1. CrRaBaTe6 (space group Fm-3m): ML-HSE06 predicted bandgap energy 0.00 eV
2. Y2B7AsO16 (space group C2/c): ML-DD-RSH-CAM with spin-orbit coupling predicted bandgap energy 8.58 eV